Estimates, from a fitted model

Columns: ML-estimated formation enthalpy [eV/atom]; ML-estimated volume modulus [GPa]; ML-estimated shear modulus [GPa]; ML-estimated thermal conductivity k [W/(m K)]
Mg2Fe: 0.03 61 31.5 18.9
ZrC0.7O0.3 (space group Fm-3m): -1.68 222 147 33.0
BiBrCe3Nb3O13: -3.09 107 52 1.42
Rh2Y5: -0.59 61 16.4 1.06
Zr0.16Sc0.84N0.93: -2.15 219 168 34.5
EuF4Na: -3.81 66 30.1 3.36
Ga3Te2: -0.35 37.1 21.8 2.13
Cr2O4Pb: -2.00 135 51 3.38
CoOF: -1.60 83 48.7 9.6
Ag12CsPr3Se11: -0.80 47.5 17.4 0.309
GaO3Rb3: -1.83 41.2 14.9 1.24
Eu0.2Yb0.8B6: -0.50 152 84 15.1
Ag12Bi4S13: -0.21 33.1 9.1 0.283
Cs2TeF6 (space group Fm-3m): -2.56 14.9 7.0 0.66
FeTi2: -0.16 144 46.6 19.7
Li2O3S2: -1.67 33.4 16.1 2.41
CuK3O5P: -2.10 39.6 16.9 1.89
CuISb2Se3: -0.27 26.6 13.7 0.68
Cr2CsGaTe8: -0.43 22.8 12.5 0.69
Ga6H4S4: -0.43 25.8 15.8 2.78
Be6CeGe4O16: -2.65 133 69 6.7
F9Li2Mn: -2.24 22.1 16.2 1.88
Li2MnN2O5: -1.16 39.9 18.8 2.14
C3N6Sc2: -0.75 75 34.1 8.0
As2Nd4S3 (space group C2/c): -2.07 69 38.1 1.87
Si0.8016Sn3.2064As2.92: -0.11 49.1 29.8 11.3
CdK2O5S: -1.90 43.5 20.1 1.56
Mn3S4: -0.85 54 26.9 2.29
ZnNi2GeF10: -2.47 72 38.8 2.41
TlCu3Se2: -0.22 43.0 14.0 0.54
GeLu2S2Te3: -1.17 43.3 20.3 0.98
CdCuI4: -0.53 16.8 8.1 0.71